Surrogate-model predictions for possibly hypothetical materials:

When SrLa2CoO6 [Cmcm, no. 63] is calculated with ML-r2SCAN+U, the maximum magnetic moment on an individual atom is 1.87 Bohr magnetons.

When Sc2HfPd3Si3 [Amm2, no. 38] is calculated with ML-DFT-r2SCAN, the intensity reflection coefficient at 450 nm is 45.7 %.

We ran ML-DFT-r2SCAN on Al8Fe6Ag18Rh3 [P-42m] and found that its interband contribution to ε2 at 0.75 eV is 54.

When Sc4CuCo2Zn [R-3m, no. 166] is calculated with ML-DFT-r2SCAN, the intensity reflection coefficient at 550 nm is 44.1 %.

When LiZn3LaS6 [R-3c, no. 167] is calculated with ML-r2SCAN+rVV10, the formation energy with SOC is -1.17 eV atom⁻¹.

When Pt2H2Bi7 [P2_1/m, no. 11] is calculated with ML-DFT-r2SCAN, the longitudinal sound velocity vL is 2.48 km s⁻¹.

When Ca6Ga10Ir2Pt [P2/m, no. 10] is calculated with ML-DFT-r2SCAN, the bare Drude plasma energy is 2.96 eV.

We ran ML-DFT-r2SCAN on LaScGa2 [Pnma] and found that its root-mean-square Fermi velocity is 2.34 ×10⁵ m/s.

When MgCuAg [F-43m, no. 216] is calculated with ML-DFT-r2SCAN, the F_vib including zero-point energy at 1000 K is -426 meV atom⁻¹.

When Pd6Nb2Mo [P-3m1, no. 164] is calculated with ML-DFT-r2SCAN, the Curie-Weiss temperature θCW is 77 K.

We ran ML-DFT-r2SCAN on La4Ta4Si3Pd8 [Pm, no. 6] and found that its electrical resistivity times electron mean free path (ρ·λ) for transport along the best axis is 19.9 ×10⁻¹⁶ Ω m².